Surrogate-model predictions

LaCu₂(101̄1)/RbTbSe₂(0001) by ML-r2SCAN+rVV10 (remark: this method failed a lab check: work of separation) => work of separation 0.4 J/m²
Im-3m W(100) on I4/mmm Pt2Si(100) by ML-r2SCAN+rVV10 => work of separation 4.4 J/m²
Mn₂Au(110)/LaOF(101) by ML-r2SCAN+rVV10 (remark: this method failed a lab check: work of separation) => work of separation 0.9 J/m²
HoAs(100)/Ca₄Al₆O₁₃(100) by ML-r2SCAN+rVV10 (remark: this method failed a lab check: work of separation) => work of separation 1 J/m²
AlAs(110)/ZnGeP₂(101) by ML-r2SCAN+rVV10 => work of separation 1 J/m²
Th(100)/Mo₃Al₂C(100) by ML-r2SCAN+rVV10 => work of separation 3.9 J/m²
Fm-3m Ac(100) on P-3m1 ZrTe2(0001) by ML-r2SCAN+rVV10 => work of separation 1.6 J/m²
Re(0001)/B-terminated MgB₂(101̄4) (aluminium diboride structure) interface by ML-r2SCAN+rVV10 (remark: this method has passed no lab check, and failed one on pairs that react) => work of separation 3.4 J/m²
ErMg(110)/TcP₃(100) by ML-r2SCAN+rVV10 (remark: this method failed a lab check: work of separation) => work of separation 3.2 J/m²
TaC(100)/AcOCl(001) by ML-r2SCAN+rVV10 (remark: this method failed a lab check: work of separation) => work of separation 0.4 J/m²
SnSe(010) [Cmcm]/BaSnO₃(100) by ML-r2SCAN+rVV10 => work of separation 1.2 J/m²
K(110) on Li2O(110) (antifluorite structure) by ML-r2SCAN+rVV10 (remark: this method failed a lab check: a work of adhesion's change between two substrates) => work of separation 0.4 J/m²
Ir(111)/HfB₁₂(111) by ML-r2SCAN+rVV10 => work of separation 5.9 J/m²
NdGaO₃(100)/BaF₂(110) by ML-r2SCAN+rVV10 => work of separation 0.9 J/m²
MoN(101̄0)/Ba₂Nb₅O₉(001) by ML-r2SCAN+rVV10 => work of separation 2.1 J/m²
CrO₂(100)/LaMg(100) by ML-r2SCAN+rVV10 => work of separation 4.2 J/m²
Sr(001)/PtCoO₂(011̄2) (delafossite structure) interface by ML-r2SCAN+rVV10 (remark: this method has passed no lab check, and failed one on pairs that react) => work of separation 2.2 J/m²
LaNi₂(100)/AgYTe₂(001) by ML-r2SCAN+rVV10 (remark: this method failed a lab check: work of separation) => work of separation 1.5 J/m²
HfSi(210)/IrF₃(011̄2) by ML-r2SCAN+rVV10 (remark: this method failed a lab check: work of separation) => work of separation 2.6 J/m²
NbB₂(101̄1)/TaGe₂(0001) by ML-r2SCAN+rVV10 => work of separation 3.1 J/m²
TiAlN₂(001) [rock salt (100)]/Sc₂C(0001) by ML-r2SCAN+rVV10 => work of separation 2.4 J/m²
WB(112)/RbCaF₃(100) by ML-r2SCAN+rVV10 (remark: this method failed a lab check: work of separation) => work of separation 1 J/m²
Fm-3m NdS(100) on F-43m BP(100) by ML-r2SCAN+rVV10 (remark: this method failed a lab check: work of separation) => work of separation 1.8 J/m²
Fm-3m GeTe(110) on Pnma LaScO3(100) by ML-r2SCAN+rVV10 => work of separation 1 J/m²
P42/mnm Ti2N(110) on F-43m BAs(111)B by ML-r2SCAN+rVV10 (remark: this method failed a lab check: work of separation) => work of separation 3.9 J/m²
P-6m2 MoC(10-11) on Pnnm CrB4(100) by ML-r2SCAN+rVV10 => work of separation 4.6 J/m²
AcOBr(001)/MgH₂(110) by ML-r2SCAN+rVV10 => work of separation 0.6 J/m²
Nb₅Ge₃(101)/monoclinic HfZrO₄(102̄) [ferroelectric hafnia (210)] by ML-r2SCAN+rVV10 (remark: this method failed a lab check: work of separation) => work of separation 2.2 J/m²
Hf₃Ge(110)/HfO₂(010) [Pbca] by ML-r2SCAN+rVV10 (remark: this method failed a lab check: work of separation) => work of separation 3.4 J/m²
Sc₂Te₃(001)/Bi₂Al₄O₉(100) by ML-r2SCAN+rVV10 => work of separation 0.6 J/m²
Pm-3m LaSn3(100) on P4/mbm YB4(001) by ML-r2SCAN+rVV10 => work of separation 2.7 J/m²
Pm-3m CsCl(110) on P63/mmc InGaO3(0001) by ML-r2SCAN+rVV10 => work of separation 0.4 J/m²